Estimates from a network trained on simulations for materials that may not exist.

We ran ML-r2SCAN on the (111) surface of W₂CPt (Fd3̄m, no. 227) and found that its E_surf is 2.40 J m-2.